Estimates, from a fitted model

For each compound: ML-estimated enthalpy of formation from the elements [eV/atom]; ML-estimated volume per atom [Å³ per atom]
Pa3̄ InN₂: 0.32, 11.44
RhBa₄SbS₈: -1.59, 26.9
C₃N: 0.19, 11.20
Li2NaTbCl6: -2.32, 22.7
SbO: -1.20, 18.10
Hf₂O: -1.94, 15.24
CuTi₂O₅: -2.68, 10.75
HfFe: -0.29, 15.66
Zr₂B₃: -1.00, 11.44
Hg₂Ca₇Ge₆C₆: -0.27, 19.28
P4/mmm Br₄K₂Sn: -1.49, 36.1
NbTe: -0.40, 21.6
Se₄SiZn₂: -0.76, 23.4
AgNaSe: -0.68, 21.8
P6₃/mmc Sc₂Yb: -0.06, 29.1
Ho₃S₄: -2.33, 21.4